These calculated values have been blurred a little, so none is exact

Compound	Symmetry	Case	Functional	Remark	Complex binding energy (neutral defects, energy released on pairing) [eV]
α-quartz SiO₂	P3₂21	Fᵢ-Ge_Si associate	approximate HSE06	Ge_Si–F_i can rearrange into a lower defect; F_i can rearrange into a lower defect	-0.01